Surrogate-model predictions for possibly hypothetical materials

[ML-HSE06 on a learned potential's paths] Mg7PtMo16O32 (P1, No. 1), diffusion of interstitial magnesium, ion charge: 1, path: the easiest: migration barrier = 0.90 eV
[ML-HSE06 on a learned potential's paths] Mg2Ge (Fm-3m, No. 225), diffusion of interstitial germanium, path: the easiest: migration barrier = 1.33 eV
[ML-r²SCAN on a learned potential's paths] CrZnGe (P4/nmm, No. 129), chromium vacancy (V_{Cr}) diffusion, path: the easiest: migration barrier = 1.33 eV
[ML-r²SCAN on a learned potential's paths] BiScSe3 (R3c, No. 161), diffusion of interstitial selenium, path: the easiest: migration barrier = 0.27 eV
[ML-r²SCAN on a learned potential's paths] Zr5TiRh6 (C2/m, No. 12), titanium vacancy (V_{Ti}) diffusion, path: the easiest: migration barrier = 1.83 eV
[ML-r²SCAN on a learned potential's paths] Ag7C (P-43m, No. 215), silver vacancy (V_{Ag}) diffusion, path: the easiest: migration barrier = 0.34 eV
[ML-HSE06 on a learned potential's paths] KInSe2 (Fdd2, No. 43), diffusion of interstitial potassium, ion charge: 2, path: the easiest: migration barrier = 0.20 eV
[ML-r²SCAN on a learned potential's paths] BaSrZr2O6 (P-1, No. 2), oxygen vacancy (V_{O}) diffusion, ion charge: -2, path: the easiest: migration barrier = 0.60 eV
[ML-r²SCAN+rVV10 on a learned potential's paths] KPb2InCl6 (R3, No. 146), chlorine vacancy (V_{Cl}) diffusion, ion charge: -1, path: the easiest: migration barrier = 0.29 eV
[ML-r²SCAN on a learned potential's paths] Zn3BeSe4 (I-42m, No. 121), beryllium vacancy (V_{Be}) diffusion, ion charge: 2, path: the easiest: migration barrier = 1.57 eV
[ML-r²SCAN on a learned potential's paths] SrNb2O6 (Pbam, No. 55), oxygen vacancy (V_{O}) diffusion, ion charge: -2, path: the easiest: migration barrier = 0.58 eV
[ML-HSE06 on a learned potential's paths] Cs3HfF7 (Cm, No. 8), fluorine vacancy (V_{F}) diffusion, ion charge: -1, path: the easiest: migration barrier = 0.09 eV